Estimated by a model fitted to DFT

[ML-predicted DFT-HSE06] β-silicon carbide, Naᵢ-Be_Si: binding energy of the complex for neutral defects (energy released on pairing) = 2.89 eV
[ML-DFT-HSE06] tetragonal strontium titanate [I4/mcm, No. 140], P_Ti-Na_Sr: binding energy of the complex for neutral defects (energy released on pairing) = 3.06 eV
[estimated DFT-HSE06] zinc-blende GaAs [F-43m], Re on Ga's site next to Zn on Ga's site: binding energy of the complex for Re_Ga (q = 0) + Zn_Ga (q = -1) -> (Re_Ga–Zn_Ga) (q = -1) (energy released on pairing) = 0.07 eV
[ML-DFT-HSE06] beta-silicon nitride, As_Si-Al_Si: binding energy of the complex for Al_Si (q = -1) + As_Si (q = -3) -> (Al_Si–As_Si) (q = -4) (energy released on pairing) = -1.4 eV
[estimated DFT-HSE06] HfZrO4 [Pc], B on Hf's site next to N on O's site, an ordered alloy: binding energy of the complex for B_Hf (q = +1) + N_O (q = +5) -> (B_Hf–N_O) (q = +6) (energy released on pairing) = 4.48 eV
[ML-estimated DFT-HSE06] beta-gallium oxide [C2/m, No. 12], Cᵢ-Na_Ga: binding energy of the complex for Na_Ga (q = -2) + Cᵢ (q = +2) -> (Na_Ga–Cᵢ) (q = 0) (energy released on pairing) = 2.33 eV
[ML-estimated DFT-HSE06] diamond cubic silicon, P_Si-Ag_Si: binding energy of the complex for Ag_Si (q = -2) + P_Si (q = +1) -> (Ag_Si–P_Si) (q = -1) (energy released on pairing) = 1.43 eV
[ML-estimated DFT-HSE06] wurtzite AlN [P63mc], Be on Al's site next to interstitial Fe: binding energy of the complex for Fermi energy at the conduction band edge (energy released on pairing) = 0.45 eV
[ML-estimated DFT-HSE06] low quartz (silica), Nᵢ-Cᵢ: binding energy of the complex for Cᵢ (q = -2) + Nᵢ (q = -1) -> (Cᵢ–Nᵢ) (q = -3) (energy released on pairing) = -0.5 eV
[ML-estimated DFT-HSE06] MgO [Fm-3m], As on Mg's site next to Br on O's site: binding energy of the complex for As_Mg (q = -1) + Br_O (q = +1) -> (As_Mg–Br_O) (q = 0) (energy released on pairing) = 1.51 eV
[ML-predicted DFT-HSE06] zinc-blende ZnS [F4̄3m, No. 216], P_S-Fe_Zn: binding energy of the complex for Fe_Zn (q = 0) + P_S (q = -1) -> (Fe_Zn–P_S) (q = -1) (energy released on pairing) = 0.26 eV
[surrogate DFT-HSE06] zinc-blende InP [F-43m], Na on In's site next to a vacancy of P: binding energy of the complex for neutral defects (energy released on pairing) = 2.55 eV
[ML-estimated DFT-HSE06] C [Fd-3m], S on C's site next to interstitial vanadium (V, which isn't a vacancy): binding energy of the complex for Fermi energy at mid-gap (energy released on pairing) = 1.76 eV
[surrogate DFT-HSE06] monoclinic hafnium oxide [P2₁/c, No. 14], Re_Hf-Nb_Hf: binding energy of the complex for Fermi level at the host's own trapped hole's level (energy released on pairing) = -0.46 eV
[surrogate DFT-HSE06] cubic cadmium telluride, Y_Cd-Br_Te: binding energy of the complex for Fermi energy at the valence band edge (energy released on pairing) = -0.18 eV
[ML-predicted DFT-HSE06] wurtzite GaN [P63mc], Hf on Ga's site next to Zn on Ga's site: binding energy of the complex for neutral defects (energy released on pairing) = 3.43 eV
[surrogate DFT-HSE06] sapphire (alumina), Oᵢ-Zn_Al: binding energy of the complex for Zn_Al (q = -1) + Oᵢ (q = -2) -> (Zn_Al–Oᵢ) (q = -3) (energy released on pairing) = -0.52 eV
[ML-DFT-HSE06] m-zirconia, Oᵢ-Beᵢ: binding energy of the complex for Beᵢ (q = +2) + Oᵢ (q = +1) -> (Beᵢ–Oᵢ) (q = +3) (energy released on pairing) = -0.3 eV
[surrogate DFT-HSE06] h-boron nitride, Ta_B-Ba_B: binding energy of the complex for Ba_B (q = -1) + Ta_B (q = +2) -> (Ba_B–Ta_B) (q = +1) (energy released on pairing) = 2.67 eV
[ML-predicted DFT-HSE06] zircon-type hafnium silicate, Va_O-Zr_Hf: binding energy of the complex for Zr_Hf (q = 0) + Va_O (q = +2) -> (Zr_Hf–Va_O) (q = +2) (energy released on pairing) = 0.09 eV
[ML-DFT-HSE06] cubic yttrium oxide [Ia3̄, No. 206], C_O-C_O: binding energy of the complex for C_O (q = -2) + C_O (q = -2) -> (C_O–C_O) (q = -4) (energy released on pairing) = -1.09 eV
[ML-estimated DFT-HSE06] disilicon dinitride oxide (Si₂N₂O) [Cmc2₁, No. 36], Ti_Si-P_N: binding energy of the complex for P_N (q = +2) + Ti_Si (q = 0) + h⁺ -> (P_N–Ti_Si) (q = +3) (energy released on pairing) = 1.31 eV
[ML-predicted DFT-HSE06] zinc-blende Si₀.₅Ge₀.₅ [F4̄3m, No. 216], Liᵢ-Nb_Si, an ordered alloy: binding energy of the complex for Nb_Si (q = +1) + Liᵢ (q = +1) -> (Nb_Si–Liᵢ) (q = +2) (energy released on pairing) = -0.06 eV
[estimated DFT-HSE06] zinc-blende GaP [F-43m], Ag on Ga's site next to B on Ga's site: binding energy of the complex for neutral defects (energy released on pairing) = 0.27 eV
[estimated DFT-HSE06] IGZO (InGaZnO₄) [P2/m, No. 10], Nᵢ-Ta_In, an ordered alloy: binding energy of the complex for Ta_In (q = +2) + Nᵢ (q = +1) -> (Ta_In–Nᵢ) (q = +3) (energy released on pairing) = -0.48 eV
[ML-DFT-HSE06] zircon-type ZrSiO₄, Mo_Zr-Al_Si: binding energy of the complex for Al_Si (q = -1) + Mo_Zr (q = 0) -> (Al_Si–Mo_Zr) (q = -1) (energy released on pairing) = 0.14 eV
[ML-DFT-HSE06] rutile SnO2 [P42/mnm], Ca on Sn's site next to Sc on Sn's site: binding energy of the complex for Fermi energy at mid-gap (energy released on pairing) = 0.04 eV
[estimated DFT-HSE06] diamond-cubic germanium, Zn_Ge-Al_Ge: binding energy of the complex for Al_Ge (q = -1) + Zn_Ge (q = -2) + h⁺ -> (Al_Ge–Zn_Ge) (q = -2) (energy released on pairing) = -0.41 eV
[ML-DFT-HSE06] cuprous oxide (Cu₂O) [Pn3̄m, No. 224], Coᵢ-Va_Cu: binding energy of the complex for Va_Cu (q = -1) + Coᵢ (q = +1) -> (Va_Cu–Coᵢ) (q = 0) (energy released on pairing) = 1.89 eV
[ML-estimated DFT-HSE06] rhombohedral lanthanum aluminate, Sn_La-Ga_O: binding energy of the complex for neutral defects (energy released on pairing) = 2.48 eV
[estimated DFT-HSE06] 2H-WSe2 [P63/mmc], As on W's site next to F on Se's site: binding energy of the complex for neutral defects (energy released on pairing) = 1.53 eV
[ML-DFT-HSE06] cubic boron arsenide, S_As-As_B: binding energy of the complex for neutral defects (energy released on pairing) = 1.46 eV